Estimates, from a fitted model

# ML-estimated lattice constant c [Å]; ML-estimated enthalpy of formation [eV/atom]; ML-estimated highest optical phonon frequency [cm⁻¹]; ML-estimated melting temperature [kelvin]
Ti2AgB2Rh5 (P4/mbm, #127) 3.22 -0.62 570 1800
Zr2Se2P (R-3m, #166) 18.4 -1.57 340 1800
NaV3Se2O12 (P63, #173) 10.4 -1.85 1000 870
rubidium vanadium niobium oxide (RbV3Nb2O12) (P63, #173) 7.9 -2.63 1000 1500
V2Ge0.76Ga0.24C (P63/mmc, #194) 16.1 -0.50 670 2000
CaGe2Rh2 (I4/mmm, #139) 10.6 -0.81 280 1700
Ni6P (R-3m) 6.4 -0.25 390 1400
BaNi2Pt4O11 (P63/mmc) 13.2 -1.09 670 1600